Output of a DFT surrogate for real and hypothetical materials (not simulated directly):

Q: What does ML-r²SCAN give for the (0001) face of lithium sodium oxide LiNa2O5 in #166?
A: The surface energy is 0.4 J/m².

Q: What does ML-r²SCAN give for the (11-20) surface of CdMnO3 in P-6m2?
A: The surface energy is 1.2 J/m².

Q: What does ML-r²SCAN give for the (0 0 1) face of zirconium zinc germanide ZrZn2Ge in #38?
A: The surface energy is 1.2 J/m².

Task: estimate the ML-r2SCAN+rVV10 result for the (0001) face of magnesium zirconium telluride MgZr2Te3 in #166.
Answer: surface energy 0.7 J/m²